formula  space group  functional  result
orthorhombic As₂CoFe  Pmn2₁, No. 31  ML-DFT (r2SCAN)  rms Fermi velocity 3.5 ×10⁵ m/s
trigonal BaCo₂F₆  P3̄1m, No. 162  ML-r²SCAN+U  distance to the next conduction band of its spin 0.0 eV
Ba2S6Bi  P-3m1  ML-DFT (r2SCAN)  sunlight absorbed by an opaque piece 73 %
cubic AuNiZn₂  Fm3̄m, No. 225  ML-DFT (r2SCAN)  plasmonic quality −ε1/ε2 at 633 nm 0.4